Estimates, from a fitted model

# ML-estimated θ_D [kelvins]; ML-estimated atomic volume [Å³]; ML-estimated indentation hardness [gigapascals]; ML-estimated Young's modulus [GPa]; ML-estimated rigidity modulus [GPa]
HoZrMn$_{5}$Sn$_{6}$: 330 19.09 3.75 133 54
CaPtTl$_{2}$: 170 23.1 2.15 67 25
AsBaPt: 200 25.6 3.15 75 28
BiGeS2: 190 24.2 1.23 44.2 18
TaTe$_{1.76}$Se$_{0.24}$: 170 26.0 2.14 61 24
ScPd$_{2}$Al: 280 15.90 3.49 116 42
P-3m1 Nb0.5Mn0.5Se2: 210 21.8 2.28 56 23
LaMn$_{3}$Bi: 230 20.8 3.23 93 37
C2/m Li$_{3}$Se$_{6}$TaZn$_{2}$: 220 21.2 1.80 47.9 19
BaV$_{6}$Sn$_{6}$: 350 19.80 5.0 160 66
Zr$_{4}$Fe$_{2}$O: 310 16.44 8.1 153 58
Eu$_{3}$Au$_{2}$: 140 30.8 1.14 37.5 14
CoSi$_{0.85}$C$_{0.15}$: 570 10.84 10.5 281 110
CaNi$_{13}$: 430 12.03 3.18 198 75
Ba$_{0.1}$Ca$_{0.9}$Sn$_{3}$: 200 27.2 1.32 58 21
P-62m ScIrNi: 310 14.95 8.4 211 76